Estimated by a model fitted to DFT

Within ML-HSE06, the V_Ti defect and an empty Ti lattice site side by side in anatase TiO2 is found to have a pair binding energy for a Fermi level at the host's own trapped hole's level of 0.9 eV.

Within ML-estimated HSE06, a Hf_Si substitution beside B substituting for Si in low quartz (SiO2) is found to have a E_B (neutral) of 0.52 eV.

Within ML-HSE06, the As_In-Te_O pair in bixbyite In2O3 is found to have a binding energy of the neutral pair of 1.16 eV.

Within ML-HSE06, the In_W-Te_S pair in 2H-WS2 is found to have a binding energy associated with In_W(-2) + Te_S(0) → In_W–Te_S(-2) of -0.02 eV.

A vacancy on the Ga sublattice and a single Se atom replacing O on neighbouring sites in β-Ga2O3 (C2/m) was studied in ML-HSE06, where its energy gain upon Se_O(0) + v_Ga(+1) → Se_O–v_Ga(+1) equals 4.71 eV.

As on O's site next to C on Sc's site in bixbyite Sc2O3 was studied in ML-estimated HSE06, where its binding energy at E_F = the conduction band's bottom equals 1.17 eV.

Substitutional Zr on the In site paired with one Be atom in place of a host In atom at nearest-neighbour distance in zinc-blende InP was studied in ML-estimated HSE06, where its charge-neutral pair binding energy equals 1.63 eV.

Within ML-HSE06, the nearest-neighbour configuration of Al occupying one Si site and the Au_Si substitutional defect in diamond cubic Si is found to have an energy gain upon Al_Si(-1) + Au_Si(0) → Al_Si–Au_Si(-1) of 0.71 eV.

Within ML-HSE06, a strontium atom occupying a tin site beside nitrogen at an oxygen site in rutile SnO2 is found to have a binding energy for N_O(+4) + Sr_Sn(0) → N_O–Sr_Sn(+4) of 3.55 eV.

Ti substituting for Ga next to interstitial Cr in wurtzite GaN (P63mc) was studied in ML-HSE06, where its binding energy (positive if they attract) (between neutral defects) equals 0.84 eV.

The 1NN complex of the Mo vacancy with the As-on-S substitution in bulk 2H-MoS2 was studied in ML-HSE06, where its pair binding energy (As_S(0) + v_Mo(-1) → As_S–v_Mo(-1)) equals 1.56 eV.

A N_i interstitial beside Se replacing an O atom in hafnon, HfSiO4 was studied in ML-estimated HSE06, where its reaction energy gain for Se_O(0) + N_i(-2) → Se_O–N_i(-2) equals 0.26 eV.

Within estimated HSE06, Ta at a site normally held by Ga as a nearest neighbour of C occupying one In site in In0.5Ga0.5As, with In and Ga in alternate (001) planes (the real alloy is mostly random) is found to have an energy released by the reaction C_In(+1) + Ta_Ga(+2) → C_In–Ta_Ga(+3) of -0.3 eV.

W replacing a Ga atom beside Ta in place of one Ga atom in zinc-blende GaSb was studied in surrogate HSE06, where its defect-pair binding energy for Ta_Ga(0) + W_Ga(-1) → Ta_Ga–W_Ga(-1) equals 0.13 eV.

Within surrogate HSE06, Ga on N's site next to interstitial vanadium (V, which isn't a vacancy) in wurtzite AlN (P63mc) is found to have a binding energy Eb for neutral pair from neutral constituents (positive = bound) of 2.88 eV.

A single Ta atom replacing Hf next to substitutional Si on the O site in ferroelectric orthorhombic HfO2 was studied in ML-predicted HSE06, where its binding energy (Fermi level at the conduction band's bottom) equals -0.29 eV.

Substitutional Cl on the O sublattice next to Nb substituting for Zr in monoclinic ZrO2 was studied in ML-HSE06, where its binding energy (positive if they attract) (Cl_O(+1) + Nb_Zr(-1) → Cl_O–Nb_Zr(0)) equals 0.64 eV.

Within ML-HSE06, N on Te's site next to P on Te's site in ZnTe (F-43m) is found to have a binding energy (positive if they attract) (Fermi level at the valence band's top) of -0.23 eV.

The V_Se-Fe_i pair in zinc-blende ZnSe (F-43m) was studied in surrogate HSE06, where its binding energy (positive if they attract) (between neutral defects) equals 0.93 eV.

Within surrogate HSE06, K at an interstitial site and F substituting for O on neighbouring sites in Si2N2O (Cmc21) is found to have a binding energy associated with F_O(-1) + K_i(+1) → F_O–K_i(0) of 1.53 eV.

Within estimated HSE06, Al at a site normally held by Si and interstitial Co side by side in 4H-SiC is found to have a charge-conserving binding energy for Al_Si(-1) + Co_i(0) → Al_Si–Co_i(-1) of 0.3 eV.

The Cu_i defect directly beside As at a site normally held by O in wurtzite ZnO was studied in ML-estimated HSE06, where its complex binding energy for total charge +3 equals -0.19 eV.

Within estimated HSE06, a complex of Sr at a Be site and a V_O vacancy in wurtzite BeO is found to have an energy lowering upon pairing, Sr_Be(0) + v_O(-1) → Sr_Be–v_O(-1) of 3.53 eV.

Ba on the Ge sublattice with substitutional Sb on the Ge site as its nearest neighbour in rutile GeO2 was studied in ML-predicted HSE06, where its fixed-charge binding energy (q = +2) equals -0.03 eV.